Surrogate-model predictions for known or invented materials

Calculations on Al (111) (Fm-3m) deposited on RbSmO<sub>2</sub> (0001) (R-3m) with ML-r2SCAN+rVV10 with HSE06 band edges (remark: this method failed a lab check; 4f levels left out) yield an electron barrier of 4.2 eV.
With ML-r2SCAN+rVV10, we obtain for amorphous W–Al–O (24 at.% W, 1.5 at.% Al and 74.4 at.% O) (remark: a learned potential made the glass) a density of 5.3 g/cm³.
With ML-r²SCAN, we obtain for O<sub>6</sub>SnSr<sub>3</sub> (Cmc2<sub>1</sub>, No. 36) a shear modulus of 31 GPa.
Calculations on ScTc on amorphous ZrO2 with ML-r²SCAN (remark: a learned potential made the glass; this method failed a lab check) yield an effective work function of 3.6 eV.
Calculations on PbSn0.5Ti0.5O3/Na0.5Ag0.5TaO3 on SrTiO3(001) with an ML model of a dielectric-dependent hybrid + spin-orbit coupling (remark: this method failed a lab check) yield a hole barrier from the first layer into the second of 0.4 eV.
Calculations on the (110) surface of LiGaSn (F-43m) with ML-r2SCAN+rVV10 yield a work function of 4.1 eV.
With ML-r²SCAN, we obtain for a PtGe<sub>2</sub>/AlGaSb<sub>2</sub> (110) stack an interface energy of 0.4 J/m².
Calculations on ThHf2O6 (C2/m) with ML-HSE06 (remark: without LO-TO splitting) yield a top optical phonon of 734 cm⁻¹.
Calculations on amorphous Ti61B32Al7 oxide with ML-r2SCAN+rVV10 (remark: a learned potential made the glass) yield a formation energy of -3.0 eV/atom.
Calculations on AgF<sub>4</sub>Mn (P2<sub>1</sub>/c, No. 14) with ML-r2SCAN+U yield a shear modulus of 20 GPa.
With an ML model of a learned potential, we obtain for amorphous GaSiSe (atomic ratio Ga:Si:Se = 3:23:74) a density of 3.4 g/cm³.
With ML-HSE06, we obtain for Rh<sub>2</sub>SiZn (P4/mmm, No. 123) a predicted band gap of 0.0 eV.
Calculations on GdLa<sub>15</sub>O<sub>3</sub>S<sub>42</sub>Te<sub>7</sub> (R-3, No. 148) with ML-r²SCAN yield a mean electron mass of 3 electron masses.
Calculations on the Dy<sub>5</sub>Ge<sub>3</sub>N (0001) surface (P6<sub>3</sub>/mcm, No. 193) with ML-r²SCAN yield a surface energy of 1.3 J/m².
With ML-r²SCAN, we obtain for the Ge<sub>2</sub>Mg (130) surface (Cmcm, No. 63) a work function of 4.1 eV.
Calculations on ThTi (P4/mmm, No. 123) with ML-r²SCAN yield a predicted band gap of 0.0 eV.
With ML-r²SCAN, we obtain for Ba<sub>2</sub>O<sub>6</sub>SrU (Fm-3m, No. 225) (remark: without LO-TO splitting) a top optical phonon of 749 cm⁻¹.
Calculations on GeIn<sub>2</sub>O<sub>6</sub>Sr (P2<sub>1</sub>/c, No. 14) (T = 300 K) with ML-r²SCAN yield an isotopically pure lattice thermal conductivity of 3.2 W/(m K).
Calculations on Ba<sub>3</sub>Ga<sub>4</sub>Pt<sub>3</sub> (P4/mmm, No. 123) with ML-GGA-PBEsol yield a shear modulus of 21 GPa.
With ML-r2SCAN+rVV10, we obtain for Hg2C2S3Br4 (P21/c) a mean electron mass of 1.6 electron masses.
Calculations on the BaLaScTe<sub>4</sub> (100) surface (Pnma, No. 62) with ML-RPBE yield an adsorption energy of C by RPBE of 4.6 eV.
Calculations on TaTiRbO5 (No. 21) with ML-r²SCAN yield a hole mass of 3.1 m_e.
Calculations on SrRh2GeP (I4mm) with ML-r²SCAN yield a shear modulus of 55 GPa.
Calculations on Mo(110) on BeAl2O4(100) (olivine structure) with ML-r2SCAN+rVV10 with HSE06 band edges yield an electron barrier of 4.6 eV.
Calculations on the Ba<sub>2</sub>In<sub>3</sub>Sr (11-21) surface (P-6m2, No. 187) with ML-r²SCAN yield a surface energy of 0.5 J/m².
Calculations on an Y/AlGaN<sub>2</sub> (0001) stack with ML-r2SCAN with HSE06 band edges (remark: this method failed a lab check) yield an electron barrier of 1.0 eV.
With ML-r²SCAN, we obtain for a Ta<sub>2</sub>Se/AlGaN<sub>2</sub> (10-10) stack an interface energy of 1.0 J/m².
With ML-r²SCAN, we obtain for a TiFe/GaAs (110) stack an interface energy of 0.8 J/m².
With an ML model of a dielectric-dependent hybrid + spin-orbit coupling, we obtain for the β-AlIn<sub>x</sub>Ga<sub>1−x</sub>O<sub>3</sub> (x = 0.25)–β-Al<sub>0.25</sub>In<sub>0.5</sub>Ga<sub>1.25</sub>O<sub>3</sub> heterointerface on β-Al<sub>0.5</sub>Ga<sub>1.5</sub>O<sub>3</sub>(001) (remark: this method failed a lab check) an electron barrier from the first layer into the second of -0.8 eV.
Calculations on the NaSbO<sub>3</sub>–LaScO<sub>3</sub> heterointerface on SrTiO<sub>3</sub>(001) with an ML model of a dielectric-dependent hybrid + spin-orbit coupling (remark: this method failed a lab check) yield a hole barrier from the first layer into the second of -0.9 eV.
With ML-r2SCAN with hybrid band edges, we obtain for an amorphous Ta<sub>0.6</sub>Al<sub>0.4</sub>O<sub>1.8</sub>N<sub>0.2</sub>/4H-SiC stack (remark: a learned potential made the glass; this method failed a lab check) an electron barrier of 0.3 eV.
Calculations on the BLa<sub>3</sub>O<sub>12</sub>Sn<sub>3</sub> (101) surface (P1, No. 1) with ML-r2SCAN+rVV10 yield an ionization potential of 6.0 eV.